{"formula": "amorphous Hf64Y36 oxynitride with 30% N", "xc": "ML-r2SCAN with HSE06's shift", "remark": "a learned potential made the glass; this method failed a lab check", "estimated Tauc optical gap [eV]": 3.64}
{"formula": "Ti3Mn3Nb6BN3", "sg": "#156", "xc": "ML-r²SCAN", "αV/3 at room temperature [×10⁻⁶ K⁻¹]": 6.6}